Approximate values from a learned model for possibly hypothetical materials

ML-DFT (r2SCAN) run on Fe₂BaAl (Fm3̄m, cubic), (111) face finished: work function = 2.18 eV
ML-DFT (r2SCAN) run on Ca₃Ir/amorphous HfO₂ interface, with 2 interfacial O atoms per nm² (remark: a learned potential made the glass; this method failed a lab check) finished: effective work function = 3.33 eV